Estimated by a model fitted to DFT

{"formula": "HfO2", "sg": "Pca21", "case": "Si on O's site next to interstitial Fe", "xc": "estimated hybrid DFT (HSE06)", "association energy (Si_O[-] + Fe_i[+] → (Si_O–Fe_i)[0], positive if bound) [eV]": 1.58}